Predictions of a model fitted to DFT for real and hypothetical materials (not first-principles results):

* Ga3 La2 Pd1 Pt4 in P-4m2: ML-r2SCAN plasma energy 3.71 eV
* non-crystalline Ta<sub>0.55</sub>Pb<sub>0.4</sub>Ti<sub>0.05</sub>O<sub>1.875</sub>: ML-r²SCAN with HSE06's shift (remark: a learned potential made the glass; this method failed a lab check) predicted E<sub>Tauc</sub> 4.04 eV
* W2NiPt3 in Pmmm: ML-r2SCAN predicted bandgap 0.00 eV
* (101) Gd2 O5 Ru1 surface in Pnnm: ML-r2SCAN ionization energy 4.34 eV